crystal; symmetry; theory; CBM effective mass [m₀]
Ba2CaMg2PdF12; Fdd2; ML-r²SCAN+U; 40
InBaCl3; R-3; ML-r²SCAN+rVV10; 0.99
K2W2O7; P21/c; ML-r2SCAN; 1.60
NaScS2; R-3m; ML-r2SCAN; 0.71
RbK2SbCl6; R3; ML-r²SCAN+rVV10; 2.73
BaIn2Ge3O9·H2O; Cmcm; ML-r2SCAN; 0.40
Mn12H14ClN3; P-1; ML-r²SCAN+rVV10; 2.54
SrMgTaN3; P21/m; ML-r2SCAN; 0.54
Tl2VO4; P21/m; ML-r²SCAN+U; 2.12
C8H12Pt2S2Zn2; Cmc21; ML-r²SCAN+rVV10; 1.23
Ba2Br3Cl; P-4m2; ML-r²SCAN+rVV10; 0.58
BeB2H6; Ibam; ML-r²SCAN+rVV10; 0.84
Fr2H2Se; C2/c; ML-r²SCAN+rVV10; 0.46
BaCaSeS; P21; ML-r²SCAN+rVV10; 0.50
Na2ZnPb2S6; Fdd2; ML-r²SCAN+rVV10; 0.40
MnScTiO5; Cmc21; ML-r²SCAN+U; 3.4